formula  functional  valence offset (film less substrate) [eV]
CaSO4(001) on a TiO2(101) [P42/mnm] substrate  ML-r2SCAN+rVV10 with HSE06 band edges  -1.25